Approximate values: calculated results with some random noise added.

The short answer is that the approximate DFT (r2SCAN) E_rel (lowest found at r = 5.36 Å, q = -2, zero at the nearest pair) for Ca on La's site next to Ca on La's site in rhombohedral LaAlO3 (R-3c) is 0.19 eV.
For migration of the Na interstitial in gallium(III) antimonide (GaSb) (q=+1), the migration barrier in all three dimensions expected from approximate DFT (r2SCAN) is about 0.87 eV.
Checked the approximate DFT (r2SCAN) energy on the In site in the fourth atomic layer of In0.5Ga0.5P relative to the main interface site for Fe substituting for Al, Ga or In at the In0.5Al0.5P/In0.5Ga0.5P(001) interface (1.55·10¹⁴ at./cm²) and got about 0.04 eV.
In this work, the CBO (SnS − PtS2) for tin monosulfide/platinum disulfide bilayer at the approximate r²SCAN+rVV10 with HSE06 band edges level is 1.2 eV.
Based on approximate r²SCAN+rVV10, the W_sep for rhodium(001) in contact with MoN-terminated molybdenum mononitride (11−20) is estimated at 4.3 J/m².
Using approximate r²SCAN+rVV10 with HSE06 band edges, we find that the CBO (CaWO4 − B6O) for calcium tungstate (001)/boron suboxide (01-12) is -0.9 eV.
For S on O's site next to a vacancy of Hf in monoclinic HfO2 (P21/c) (remark: the host may rearrange around S_O–v_Hf(+4); S_O–v_Hf(0) can rearrange into a lower defect; S_O–v_Hf can rearrange into a lower defect), we find the approximate PBE0 transition level ε(4+/0) measured from the VBM to be 2.77 eV.
Our approximate r²SCAN (VASP, relaxed) estimate of the electron Schottky barrier shift Δφ_Bn for sample 10 of silicon contacted by amorphous Ti0.50Si0.50 with the Si atom at site 2 of plane 1 (adjacent to 2 Ti and 2 Si) replaced by Ga is 0.36 eV.
With exchange and correlation described by approximate r²SCAN with HSE06 band edges, the barrier height Φ_Bp for nickel disilicide/cadmium telluride (001) (remark: this method failed a lab check: a barrier's change between two contacts on one III–V crystal; this method failed a lab check: a barrier's change between two nitrides or other such compounds on Si or Ge) is 0.73 eV.
